ML estimates for known or invented materials (not first-principles results).

ML-DFT-r2SCAN run on film of MnRu on a-ZrO₂, with 7 O/nm² at the interface (remark: a learned potential made the glass; this method failed a lab check) finished: effective work function = 5.00 eV
ML-r2SCAN+U and HSE06 run on CrIO₆Se (space group P3) finished: total (electronic + ionic) dielectric constant = 9.4
ML-r2SCAN+rVV10 with HSE06 band edges run on Fd-3m ZnFe2O4(100) on Pnma Sn2S3(001) finished: valence band offset ΔE_v (positive if lower in Sn₂S₃) = -1.63 eV
ML-DFT-r2SCAN run on Cu₂O₄P (space group P1̄) (remark: without LO-TO splitting) finished: highest optical phonon frequency at Γ = 1130 cm-1